Surrogate-model predictions

polar orthorhombic HfO2, single Ti atom replacing Hf as a nearest neighbour of one Ni atom in place of a host Hf atom | ML-predicted HSE06 (remark: shallow levels aren't counted) | -2/-3 ionization level above the VBM: 4.09 eV